formula & theory & remark & reversible work per unit area to separate the interface into two free surfaces [J/m^2] \\
\hline
Rh(111) on top of N-terminated ε-Fe2N-type Ta₂N(1̄21̄1) & ML-r2SCAN+rVV10 & this method failed a lab check & 4.28 \\
Ga(010) on top of A-type sesquioxide-type La₂O₃(0001) & ML-r2SCAN+rVV10 & this method failed a lab check & 0.87 \\